Machine-learning estimates, not calculations

formula; functional; work of separation [J/m²]
monoclinic Ir4Si5(001) on a hcp Er(0001) substrate; ML-estimated r2SCAN+rVV10; 4.16